Learned estimates of DFT results for real and hypothetical materials

With ML-r²SCAN+rVV10, we obtain for BiMgO2F in #11 an estimated least direct gap with spin-orbit coupling of 3.69 eV.
With ML-r²SCAN, we obtain for LiAlVNi3O8 in #91 a Curie Weiss temperature of 29 K.